Estimates, from a fitted model

# ML-estimated refractive index
Ba7Hg2C4Se4S13 | 2.22
CdCr(GeO3)2 | 2.01
Ba2Sr2LaGaO7 | 1.97
As2Pb2O7 | 2.05
SeF4 | 1.49
Ia-3d Sr3Ga2(OH)12 | 1.63
P2Se3S2 | 2.45